Estimates from a network trained on simulations for known or invented materials:

At the ML-r2SCAN level, a neutral missing S atom (v_S) in CaGaS [No. 187] (S-rich) shows a defect formation enthalpy ΔHf of 4.13 eV.
According to ML-r2SCAN, a neutral N vacancy in CdHf6N4 [Cmcm] (N-rich) has a defect formation enthalpy ΔHf of 3.58 eV.
According to ML-r2SCAN, a neutral missing N atom (v_N) in YScWN4 [No. 62] (N-rich) has a defect formation enthalpy ΔHf of 3.20 eV.
According to ML-r2SCAN, a neutral missing Pt atom (v_Pt) in NaLaPt [No. 164] (Pt-rich) has a defect formation enthalpy ΔHf of 2.43 eV.
According to ML-r2SCAN, a neutral missing S atom (v_S) in MgZn3S4 [No. 4] (S-rich) has a defect formation enthalpy ΔHf of 4.09 eV.
According to ML-r2SCAN, a neutral missing O atom (v_O) in CrTiMoO6 [No. 4] (O-rich) has a defect formation enthalpy ΔHf of 4.34 eV.
According to ML-r2SCAN, a neutral missing vanadium atom (Va_V) in trivanadium silicide [No. 223] (V-rich) has a defect formation enthalpy ΔHf of 2.48 eV.
At the ML-r2SCAN level, a neutral missing O atom (v_O) in La4Cu2O [No. 227] (O-rich) shows a defect formation enthalpy ΔHf of 6.49 eV.
According to ML-r2SCAN, a neutral Hf vacancy in HfNiZn [P-62m] (Hf-rich) has a defect formation enthalpy ΔHf of 3.44 eV.
According to ML-r2SCAN, a neutral Bi vacancy in Sr2Ni3Bi3 [P-6m2] (Bi-rich) has a defect formation enthalpy ΔHf of 1.74 eV.
According to ML-r2SCAN+rVV10, a neutral missing Se atom (v_Se) in BaHg2Se3 [No. 44] (Se-rich) has a defect formation enthalpy ΔHf of 1.35 eV.
At the ML-r2SCAN+rVV10 level, a neutral missing Pt atom (v_Pt) in Sc2PtSn [No. 225] (Pt-rich) shows a defect formation enthalpy ΔHf of 2.08 eV.
At the ML-r2SCAN level, a neutral Sc vacancy in K3Sc3PoSe5 [P21/m] (Sc-rich) shows a defect formation enthalpy ΔHf of 5.20 eV.
According to ML-r2SCAN, a neutral Si vacancy in Ti16Si7Ge7O2 [Cm] (Si-rich) has a defect formation enthalpy ΔHf of 2.13 eV.
According to ML-r2SCAN, a neutral missing Y atom (v_Y) in Y5Ag2Te [No. 140] (Y-rich) has a defect formation enthalpy ΔHf of 1.39 eV.
At the ML-r2SCAN level, a neutral missing In atom (v_In) in NaInSi2 [No. 19] (In-rich) shows a defect formation enthalpy ΔHf of 2.11 eV.